# A fitted model's guesses for possibly hypothetical materials

According to ML-HSE06, amorphous Si20Ge9S31Se40 (remark: a learned potential made the glass) has a predicted gap without tail states of 2.93 eV. At the ML-r2SCAN+rVV10 level, monolayer MoS2 on graphite shows a unrelaxed work of separation of 0.34 J/m². According to ML-r2SCAN+rVV10, an orthorhombic Y4C5(010)/cubic GeTe(110) junction (remark: this method failed a lab check) has a work of separation of 1.95 J/m². At the ML-r2SCAN level, CsVWO6 in Imma, no. 74 shows a static dielectric constant of 89. At the ML-r2SCAN level, SrAg2MnS4 in I-42m shows a bulk modulus of 53 GPa. At the ML-r2SCAN+rVV10 level, amorphous 52.9SiO2-41.3HfO2-5.8B2O3 (mol%) (remark: a learned potential made the glass) shows a formation energy of -3.17 eV/atom. According to an ML model of a dielectric-dependent hybrid + spin-orbit coupling, SrHfO3/BaHfxSn1−xO3 (x = 0.5) on Ba0.5Pb0.5Hf0.5Ti0.5O3(001) (remark: this method failed a lab check) has an electron barrier from the first layer into the second of 0.35 eV. According to ML-r2SCAN+U, Ca8Mn5Ti3O24 in P4/mmm has a hole mass of 1.80 m_e.